Surrogate-model predictions

crystal; space group; case; functional; remark; result
2H-MoS2; -; interstitial Mo beside Cl replacing a S atom; ML-predicted HSE06; shallow levels aren't counted; E(+1/0) − E_VBM 1.19 eV
monoclinic HfO2; P21/c; N_i-N_i pair; ML-predicted HSE06; shallow levels aren't counted; ε(-4/-6) referenced to the valence band edge 4.27 eV